Estimates for ideal, clean interfaces

When ScAl₃ (111) grown on RuAl (111) is calculated with ML-predicted r²SCAN+rVV10, the W_sep is 4.62 J m-2.